Predictions of a model fitted to DFT for known or invented materials (not first-principles results)

We ran ML-HSE06 + SOC on the ZnO/InxAl1−xN (x = 0.1875) interface (substrate: Al0.1875Ga0.8125N(10−10)) (remark: this method failed a lab check) and found that its conduction band offset Ec(In0.1875Al0.8125N) − Ec(ZnO) is 0.62 eV.
When NiAs2 on AlGaAs2(001) is calculated with ML-r2SCAN with HSE06 band edges (remark: this method failed a lab check), the Schottky barrier Φn is 1.11 eV.
When monoclinic Lu7HfTa8O32 [No. 5] is calculated with ML-r2SCANh, the estimated E_gap is 1.01 eV.
We ran ML-r2SCAN meta-GGA on SnMo2O8 [C2/c] and found that its estimated E_gap is 3.14 eV.